Q: What does an ML model of a dielectric-dependent hybrid + SOC give for the β-(In0.125Ga0.875)2O3/β-Al0.5In0.5GaO3 heterojunction, strained to β-In2O3 (−201) (remark: this method failed a lab check)?
A: The electron barrier from the first layer into the second is 0.27 eV.

Task: estimate the ML model of a dielectric-dependent hybrid + SOC result for AgTa0.75Nb0.25O3/Sr0.5Pb0.5Sn0.75Ge0.25O3 on SrTiO3(001) (remark: this method failed a lab check).
Answer: electron barrier from the first layer into the second 0.07 eV

Q: What does an ML model of a dielectric-dependent hybrid + SOC give for AgTaO3/SrTiO3 on NdScO3(001) (remark: this method failed a lab check)?
A: The electron barrier from the first layer into the second is -0.15 eV.

Task: estimate the ML model of a dielectric-dependent hybrid + SOC result for the BiScO3/SrHf0.75Sn0.25O3 heterojunction, strained to SrHf0.75Sn0.25O3 (001) (remark: this method failed a lab check).
Answer: electron barrier from the first layer into the second 1.97 eV

Task: estimate the ML model of a dielectric-dependent hybrid + SOC result for the LaScO3/PbTiO3 heterojunction, strained to CaZrO3 (001) (remark: this method failed a lab check).
Answer: electron barrier from the first layer into the second -2.78 eV

Q: What does an ML model of a dielectric-dependent hybrid + SOC give for the CaTi0.75Ge0.25O3/PbTiO3 heterojunction, strained to PbSn0.5Ti0.5O3 (001) (remark: this method failed a lab check)?
A: The electron barrier from the first layer into the second is -0.31 eV.

Q: What does an ML model of a dielectric-dependent hybrid + SOC give for the β-(Al0.125Ga0.875)2O3/β-Al0.5In0.5GaO3 heterojunction, strained to β-In0.25Ga1.75O3 (001) (remark: this method failed a lab check)?
A: The electron barrier from the first layer into the second is -0.12 eV.

Task: estimate the ML model of a dielectric-dependent hybrid + SOC result for the PbHf0.75Ti0.25O3/Ra0.5Ca0.5ZrO3 heterojunction, strained to SrTiO3 (001) (remark: this method failed a lab check).
Answer: electron barrier from the first layer into the second 1.18 eV

Q: What does an ML model of a dielectric-dependent hybrid + SOC give for the Y0.5Bi0.5LuO3/SrZrO3 heterojunction, strained to LaScO3 (001) (remark: this method failed a lab check)?
A: The electron barrier from the first layer into the second is 0.25 eV.

Task: estimate the ML model of a dielectric-dependent hybrid + SOC result for the YInO3/La0.5Bi0.5ScO3 heterojunction, strained to SrTiO3 (001) (remark: this method failed a lab check).
Answer: electron barrier from the first layer into the second -0.61 eV

Q: What does an ML model of a dielectric-dependent hybrid + SOC give for the YInO3/AgTaO3 heterojunction, strained to LaInO3 (001) (remark: this method failed a lab check)?
A: The electron barrier from the first layer into the second is -0.92 eV.

Task: estimate the ML model of a dielectric-dependent hybrid + SOC result for BaTiO3/Ba0.5Pb0.5Sn0.25Ti0.75O3 on KTaO3(001) (remark: this method failed a lab check).
Answer: electron barrier from the first layer into the second -0.01 eV

Q: What does an ML model of a dielectric-dependent hybrid + SOC give for the PbSnO3/CaSnO3 heterojunction, strained to AgTaO3 (001) (remark: this method failed a lab check)?
A: The electron barrier from the first layer into the second is 0.58 eV.

Task: estimate the ML model of a dielectric-dependent hybrid + SOC result for the BaHf0.75Ge0.25O3/BaSnO3 heterojunction, strained to BaZr0.5Sn0.5O3 (001) (remark: this method failed a lab check).
Answer: electron barrier from the first layer into the second -3.08 eV

Task: estimate the ML model of a dielectric-dependent hybrid + SOC result for the NaSbO3/LaAl0.25Sc0.75O3 heterojunction, strained to YScO3 (001) (remark: this method failed a lab check).
Answer: electron barrier from the first layer into the second 3.83 eV

Task: estimate the ML model of a dielectric-dependent hybrid + SOC result for the PbTiO3/CaZrO3 heterojunction, strained to BaSn0.5Ti0.5O3 (001) (remark: this method failed a lab check).
Answer: electron barrier from the first layer into the second 2.27 eV